Estimated by a model fitted to DFT

ML-HSE06 run on 4H-SiC in P63mc, iron atom at an interstitial site beside arsenic on the silicon site (remark: shallow levels aren't counted) finished: +2/+1 charge-state transition energy above the VBM = 1.52 eV
ML-predicted HSE06 run on β-Ga2O3, Ba on Ga's site next to a vacancy of O finished: binding energy (Fermi level at the conduction band's bottom) = 0.79 eV
surrogate r2SCAN run on AlN in P63mc, Hf_int^+4, wurtzite finished: energy barrier for diffusion (excluding formation) = 1.87 eV
ML-estimated HSE06 run on HfO2 in Pca21, nearest-neighbour pair of an interstitial Ni atom and As on the Hf sublattice finished: binding energy (positive if they attract) (As_Hf(-1) + Ni_i(+1) → As_Hf–Ni_i(0)) = 1.14 eV
ML-HSE06 run on HfZrO4 in Pc, Ga on O's site next to In on Zr's site, an ordered alloy finished: binding energy (positive if they attract) (Ga_O(+1) + In_Zr(-1) → Ga_O–In_Zr(0)) = 0.78 eV
ML-estimated HSE06 run on monoclinic ZrO2 in P21/c, Ga on O's site next to In on Zr's site (remark: shallow levels aren't counted) finished: +2/0 thermodynamic level below the CBM = 2.23 eV
ML-HSE06 run on zinc-blende InP in F-43m, interstitial H next to an extra, interstitial Li atom (remark: shallow levels aren't counted) finished: (+2/0) level measured from the valence band maximum = 0.82 eV
ML-predicted r2SCAN run on wurtzite ZnO, P_O-V_O pair carrying total charge -1 finished: migration barrier = 2.85 eV
ML-predicted HSE06 run on β-Si3N4, complex of Li substituting for Si and P on the Si site finished: pair binding energy for a Fermi level at mid-gap = 2.17 eV
ML-predicted HSE06 run on α-Al2O3 in R-3c, nearest-neighbor pair of an extra, interstitial oxygen atom and barium on the aluminum site (remark: shallow levels aren't counted) finished: ε(+3/+2) referenced to the valence band edge = 0.02 eV
surrogate hybrid DFT (HSE06) run on InGaZnO4 in P2/m, Be on In's site next to interstitial vanadium (V, which isn't a vacancy), an ordered alloy (remark: shallow levels aren't counted) finished: (+1/0) charge transition level above the VBM = 2.95 eV
surrogate HSE06 run on molybdenite (MoS2) in P63/mmc, single Li atom replacing Mo paired with the Hf-on-Mo substitution at nearest-neighbour distance (remark: shallow levels aren't counted) finished: -2/-3 thermodynamic level (from VBM) = 1.15 eV
estimated r2SCAN run on TiO2 in I41/amd, 0 state of Zn in interstitial configuration, anatase finished: diffusion barrier = 0.89 eV
ML-predicted HSE06 run on zinc-blende ZnSe, In substituting for Zn directly beside one C atom in an interstitial position finished: binding energy in the neutral charge state = 1.29 eV
estimated HSE06 run on wurtzite GaN in P63mc, As on Ga's site next to Hf on Ga's site (remark: shallow levels aren't counted) finished: location of ε(+3/+1) above the valence band edge = 1.88 eV
ML-predicted HSE06 run on silicon, K on Si's site next to Sn on Si's site finished: stabilization energy of the pair in K_Si(-1) + Sn_Si(0) → K_Si–Sn_Si(-1) = 0.44 eV